Estimates for ideal, clean interfaces

hexagonal TlInS2 (0001)/orthorhombic GeSe (100) stack by ML-predicted r2SCAN+rVV10 => interfacial work of separation 0.3 J/m2
hexagonal Tb (0001)/rhombohedral RbYS2 (10-14) stack by ML-predicted r2SCAN+rVV10 (remark: this method failed a lab check: work of separation) => interfacial work of separation 1 J/m2
orthorhombic Cu3Sn (001)/orthorhombic BaH2 (100) stack by ML-predicted r2SCAN+rVV10 (remark: this method failed a lab check: work of separation) => interfacial work of separation 1 J/m2
cubic BaSnO3 (100)/trigonal Ba3MgNb2O9 (01-11) stack by ML-predicted r2SCAN+rVV10 => interfacial work of separation 2.9 J/m2
hexagonal CdS (0001)B/rhombohedral Sb2Te2Se (0001) stack by ML-predicted r2SCAN+rVV10 => interfacial work of separation 0.3 J/m2
cubic CoSi2 (110)/monoclinic Pt5Se4 (001) stack by ML-predicted r2SCAN+rVV10 => interfacial work of separation 2 J/m2
Cmc21 ZrGeTe4(010) on F-43m Li2AgSb(110) by ML-predicted r2SCAN+rVV10 => interfacial work of separation 0.5 J/m2
cubic VRh3 (110)/orthorhombic SrTa2O6 (001) stack by ML-predicted r2SCAN+rVV10 (remark: this method failed a lab check: work of separation) => interfacial work of separation 1.8 J/m2